Within ML-r2SCAN, the monoclinic GdYTa₆O₁₈ (111) surface (P2₁) is found to have an ionization energy of 6.99 eV.

Within ML-r2SCAN, the monoclinic CrAs₂O₇ (001) surface (P2₁) is found to have an ionization energy of 8.54 eV.

Within ML-r2SCAN+rVV10, the monoclinic LaInGeSe₄ (102) surface (P2₁) is found to have an ionization energy of 5.16 eV.

Within ML-r2SCAN+rVV10, the trigonal K₃Li₂PtF₉ (101̄3) surface (P3̄m1) is found to have an ionization energy of 6.47 eV.